mullite-type Bi2Al4O9(100)/cubic GaAs(110) junction by ML-r²SCAN+rVV10 with HSE06 band edges → valence offset (film less substrate) -2.2 eV
crystalline TaZr electrode on a-ZrO2 by ML-DFT-r2SCAN (remark: a learned potential made the glass; this method failed a lab check) → effective work function 3.7 eV